Machine-learning estimates, not calculations

- Cmcm YGe(001) on R-3m GaGeTe(0001): ML-estimated r2SCAN+rVV10 (remark: this method failed a lab check: work of separation) work of separation 0.56 J/m²
- tetragonal SnF4 (001)/tetragonal GeO2 (100) junction: ML-estimated r2SCAN+rVV10 work of separation 0.17 J/m²
- hexagonal NbAu2 (10-10)/TiO2 (110) [P42/mnm] junction: ML-estimated r2SCAN+rVV10 (remark: this method failed a lab check: work of separation) work of separation 2.48 J/m²
- tetragonal TaO2 (100)/cubic HoTl (100) junction: ML-estimated r2SCAN+rVV10 work of separation 2.44 J/m²
- trigonal TiTe2 (0001)/tetragonal TiAl (101) junction: ML-estimated r2SCAN+rVV10 work of separation 1.23 J/m²
- cubic ThRh3 (111)/rhombohedral As (0001) junction: ML-estimated r2SCAN+rVV10 work of separation 2.36 J/m²
- cubic HoAs (100)/cubic ZnGa2O4 (110) junction: ML-estimated r2SCAN+rVV10 (remark: this method failed a lab check: work of separation) work of separation 1.46 J/m²
- cubic ZrIr3 (100)/cubic Au (111) junction: ML-estimated r2SCAN+rVV10 work of separation 3.68 J/m²
- P63/mcm Zr5Al3C(10-11) on Pm-3m FeRh(110): ML-estimated r2SCAN+rVV10 work of separation 3.35 J/m²
- cubic TbHg (100)/orthorhombic Nb3B4 (001) junction: ML-estimated r2SCAN+rVV10 work of separation 3.45 J/m²
- cubic CuCl (110)/orthorhombic NaAlF4 (010) junction: ML-estimated r2SCAN+rVV10 work of separation 0.23 J/m²
- tetragonal TaRu (111)/tetragonal RuO2 (100) junction: ML-estimated r2SCAN+rVV10 work of separation 4.07 J/m²
- orthorhombic Cu2MgSiSe4 (010)/trigonal SrZn2As2 (10-11) junction: ML-estimated r2SCAN+rVV10 work of separation 0.42 J/m²
- W (110) [Im-3m]/rhombohedral Sr2NBr (0001) junction: ML-estimated r2SCAN+rVV10 (remark: this method failed a lab check: work of separation) work of separation 0.51 J/m²
- cubic ThTe (100)/cubic CoSi (100) junction: ML-estimated r2SCAN+rVV10 work of separation 3.79 J/m²
- rhombohedral ZnSnF6 (01-12)/monoclinic HfS3 (001) junction: ML-estimated r2SCAN+rVV10 work of separation 0.2 J/m²